Surrogate-model predictions

Calculations on interstitially diffusing P in the +1 charge state in 4H-SiC with ML-predicted r2SCAN yield a migration barrier of 1.58 eV.